| compound | theory | remark | result |
|---|---|---|---|
| KTa₀.₅Nb₀.₅O₃/NaTa₀.₅Nb₀.₅O₃ (substrate: LaScO₃(001)) | an ML model of a dielectric-dependent hybrid with spin–orbit coupling | this method failed a lab check | electron barrier from KTa₀.₅Nb₀.₅O₃ into NaTa₀.₅Nb₀.₅O₃ 0.20 eV |
| YInO₃/KNbO₃ (substrate: BaTiO₃(001)) | an ML model of a dielectric-dependent hybrid with spin–orbit coupling | this method failed a lab check | electron barrier from YInO₃ into KNbO₃ -1.94 eV |
| Ba₀.₅Pb₀.₅ZrO₃/Ca₀.₅Pb₀.₅Hf₀.₅Ti₀.₅O₃ (substrate: AgNbO₃(001)) | an ML model of a dielectric-dependent hybrid with spin–orbit coupling | this method failed a lab check | electron barrier from Ba₀.₅Pb₀.₅ZrO₃ into Ca₀.₅Pb₀.₅Hf₀.₅Ti₀.₅O₃ -0.34 eV |
| La0.5Bi0.5InO3/SrZrO3 on BiScO3(001) | an ML model of a dielectric-dependent hybrid with spin–orbit coupling | this method failed a lab check | electron barrier from La₀.₅Bi₀.₅InO₃ into SrZrO₃ 0.73 eV |
| LaAl₀.₇₅Lu₀.₂₅O₃/LaAl₀.₂₅Lu₀.₇₅O₃ (substrate: BaSnO₃(001)) | an ML model of a dielectric-dependent hybrid with spin–orbit coupling | this method failed a lab check | electron barrier from LaAl₀.₇₅Lu₀.₂₅O₃ into LaAl₀.₂₅Lu₀.₇₅O₃ 0.71 eV |
| CaTi₀.₇₅Ge₀.₂₅O₃/PbTiO₃ (substrate: SrZrO₃(001)) | an ML model of a dielectric-dependent hybrid with spin–orbit coupling | this method failed a lab check | electron barrier from CaTi₀.₇₅Ge₀.₂₅O₃ into PbTiO₃ -0.27 eV |
| BiScO₃/Sr₀.₅Ca₀.₅Sn₀.₂₅Ti₀.₇₅O₃ (substrate: SrHfO₃(001)) | an ML model of a dielectric-dependent hybrid with spin–orbit coupling | this method failed a lab check | electron barrier from BiScO₃ into Sr₀.₅Ca₀.₅Sn₀.₂₅Ti₀.₇₅O₃ -0.46 eV |
| KTaO3/BiInO3 on PbTiO3(001) | an ML model of a dielectric-dependent hybrid with spin–orbit coupling | this method failed a lab check | electron barrier from KTaO₃ into BiInO₃ 0.73 eV |